Estimated by a model fitted to DFT

compound & symmetry & system & theory & remark & result \\
\hline
corundum (alumina) & - & pair made of a substitutional Lu impurity at the Al site and a substitutional P impurity at the O site & surrogate HSE06 hybrid DFT & - & complex binding energy (($\mathrm{Lu_{Al}}$-$\mathrm{P_{O}}$)$^{+4}$ from $\mathrm{Lu_{Al}}^{0}$ + $\mathrm{P_{O}}^{+4}$, > 0 is attractive) 1.1 eV \\
wurtzite gallium nitride & - & pair made of a substitutional Sn impurity at the Ga site and the Fe interstitial & estimated HSE06 hybrid DFT & shallow levels aren't counted & (+3/+2) thermodynamic transition level above the valence band edge 0.33 eV \\
HZO (HfZrO$_{4}$) & Pc, monoclinic & pair made of a substitutional K impurity at the Hf site and a substitutional Sc impurity at the Hf site, alloy with ordered site occupancy & estimated HSE06 hybrid DFT & - & complex binding energy (($\mathrm{K_{Hf}}$-$\mathrm{Sc_{Hf}}$)$^{-2}$ from $\mathrm{K_{Hf}}^{-1}$ + $\mathrm{Sc_{Hf}}^{-1}$, > 0 is attractive) 0.29 eV \\
diamond cubic silicon & - & pair made of a substitutional Pd atom and a Si self-interstitial & ML-HSE06 hybrid DFT & - & complex binding energy (Fermi energy at mid-gap, > 0 is attractive) 2.3 eV \\
zinc-blende SiGe & F-43m & B on Si's site next to P on Si's site, an ordered alloy & estimated HSE06 hybrid DFT & - & complex binding energy (Fermi energy at the conduction band edge, > 0 is attractive) 0.28 eV \\
baddeleyite (zirconia) & - & pair made of a substitutional Cu impurity at the Zr site and a substitutional Sn impurity at the Zr site & estimated HSE06 hybrid DFT & shallow levels aren't counted & (0/-1) thermodynamic transition level above the valence band edge 0.97 eV \\
4H-silicon carbide & P6$_{3}$mc, hexagonal & migration of the $\mathrm{As_{Si}}$–$\mathrm{v_{Si}}$ pair, 1- charge state & ML-r2SCAN meta-GGA & - & migration barrier 3.84 eV \\
In2O3 & Ia-3 & N migration by the vacancy mechanism, bixbyite, on O's site, paired with a vacancy of O, charge +3 & estimated r2SCAN meta-GGA & - & migration barrier 1.45 eV \\
monoclinic hafnium oxide & - & pair made of the Li interstitial and the Na interstitial & ML-HSE06 hybrid DFT & - & complex binding energy (Fermi level at the host's own trapped hole's level, > 0 is attractive) -0.07 eV \\
zinc-blende gallium arsenide & - & pair made of a substitutional Cl impurity at the As site and a substitutional N impurity at the As site & ML-HSE06 hybrid DFT & shallow levels aren't counted & (+1/0) thermodynamic transition level above the valence band edge 0.91 eV \\
beta-Ga2O3 & C2/m & Fe on Ga's site next to Ta on Ga's site & surrogate HSE06 hybrid DFT & shallow levels aren't counted & (+1/0) thermodynamic transition level above the valence band edge 3.69 eV \\
quartz (silica) & P3$_{2}$21, trigonal & pair made of a substitutional N impurity at the O site and the C interstitial & estimated HSE06 hybrid DFT & shallow levels aren't counted & (0/-1) thermodynamic transition level above the valence band edge 5.53 eV \\
w-aluminum nitride & - & pair made of a substitutional As impurity at the N site and a substitutional Zn impurity at the Al site & ML-estimated HSE06 hybrid DFT & shallow levels aren't counted & (+3/+2) thermodynamic transition level above the valence band edge 0.55 eV \\
cubic scandium oxide & - & pair made of a substitutional W impurity at the Sc site and the Li interstitial & estimated HSE06 hybrid DFT & shallow levels aren't counted & (+2/+1) thermodynamic transition level below the conduction band edge 1.3 eV \\
diamond-cubic Ge & Fd-3m & Cr on Ge's site next to Sn on Ge's site & ML-HSE06 hybrid DFT & - & complex binding energy (neutral pair from neutral constituents, > 0 is attractive) 0.01 eV \\
c-boron nitride & - & pair made of a substitutional Mg impurity at the B site and a N vacancy defect & ML-estimated HSE06 hybrid DFT & shallow levels aren't counted & (-1/-2) thermodynamic transition level above the valence band edge 5.23 eV \\